# Estimates from a network trained on simulations for possibly hypothetical materials (not calculations)

With an ML model of the study of adsorption in HSE06 (starting from r2SCAN's structures), we obtain for a (01-14)-oriented Hg6K2Sn surface in P-3m1 a S adsorption energy (HSE06) of -0.41 eV.
With ML-r²SCAN, we obtain for a (100)-oriented C4Ga2Ti3Zr3 surface in Imm2 a chlorine adsorption energy calculated with the r²SCAN functional of -2.91 eV.
With ML-r²SCAN, we obtain for a (102)-oriented As4BaGa2Sn surface in I-42m a fluorine adsorption energy calculated with the r²SCAN functional of -1.35 eV.
With ML-RPBE, we obtain for a (100)-oriented CoLa2S7Sn2 surface in Pm a RPBE adsorption energy of H of -0.10 eV.
Calculations on a (111)-oriented Ba2GdO6Pa surface in Fm-3m with ML-RPBE yield a RPBE adsorption energy of O of 1.11 eV.
With ML-BEEF-vdW, on RPBE's structures, we obtain for the (010) surface of Zr5Ge4 in Pnma an adsorption energy ΔE_ads of CO calculated with the BEEF-vdW functional of -1.83 eV.
With ML-r²SCAN, we obtain for a (112)-oriented LaRu6Si2 surface in P4/mmm a CO adsorption energy (r2SCAN) of -2.65 eV.
Calculations on a (110)-oriented CdHf3N4 surface in Pm-3m with ML-r²SCAN yield a fluorine adsorption energy calculated with the r²SCAN functional of -2.44 eV.